# Approximate values from a learned model for materials that may not exist (not first-principles results)

Y3AlO6 (Ia-3), Y migration by the interstitial mechanism, charge: 3, path: the easiest / ML-HSE06 on a learned potential's paths / E_mig 1.3 eV
lead magnesium cadmium oxide PbMgCdO4 (Imma) / ML-r2SCAN+rVV10 / electron effective mass 0.25 m₀